Estimates for ideal, clean interfaces

crystal & method & work of separation [J/m²] \\
\hline
rock-salt TbN(100) with a cubic K$_2$SnCl$_6$(100) overlayer & surrogate r²SCAN+rVV10 & 0.65 \\
fcc Cu(110) with a tetragonal Ti$_5$Se$_4$(100) overlayer & surrogate r²SCAN+rVV10 & 1.13 \\